Surrogate-model predictions for real and hypothetical materials (not first-principles results):

Formula, Symmetry, Method, Result
BiBr₃, C2/c, ML-r2SCAN and r2SCAN+rVV10, ε_inf 4.78
MgTi₅O₁₁, Pnma, ML-r2SCAN meta-GGA, high-frequency dielectric constant ε_∞ (r2SCAN) 5.24
TlLaSiS₄, P2₁, ML-r2SCAN meta-GGA, high-frequency dielectric constant ε_∞ (r2SCAN) 5.50
CdHg2S3, R-3c, ML-r2SCAN and r2SCAN+rVV10, ε_inf 8.1